Formula  Space group  Case  Method  Result
intermetallic ScPd$_5$Ga  P4/mmm, #123  -  ML-r2SCAN  root mean square (RMS) electron velocity on the Fermi surface 6.07 ×10⁵ m/s
Cs$_2$HfBr$_6$ (cesium hafnium bromide)  Fm$\bar{3}$m, #225  (331) surface plane, from the bulk band edges  ML-r²SCAN+rVV10  electron affinity (EA) 3.20 eV